Formula & Symmetry & Functional & ε″ (interband, 0.5 eV) \\
\hline
BaIr$_2$Si$_2$ & Fddd & ML-DFT (r2SCAN) & 42.1 \\
CaAu8Al4 & I4/mmm & ML-DFT (r2SCAN) & 101 \\
Sc5Pt4Hg & P4/mmm & ML-DFT (r2SCAN) & 47 \\
BaSi & P$\bar{1}$ & ML-DFT (r2SCAN) & 18.1 \\
CaMo$_2$Al$_3$ & Cmcm & ML-DFT (r2SCAN) & 53 \\
Sc$_2$Mg$_8$Al & P3m1 & ML-DFT (r2SCAN) & 103 \\
La2Ca6Ru & Fm-3m & ML-DFT (r2SCAN) & 63 \\
Al$_{12}$P$_{16}$Pd$_9$W$_2$ & Pmmm & ML-DFT (r2SCAN) & 22.8 \\
CrRhIr6 & P4/mmm & ML-DFT (r2SCAN) & 140 \\
HfCo$_4$Sn$_6$ & I$\bar{4}$2m & ML-DFT (r2SCAN) & 38.8 \\
NbMo6Se6 & C2/m & ML-r²SCAN+rVV10 & 4.9 \\
K$_2$AgAl$_4$Si$_3$ & P$\bar{4}$m2 & ML-DFT (r2SCAN) & 29.0 \\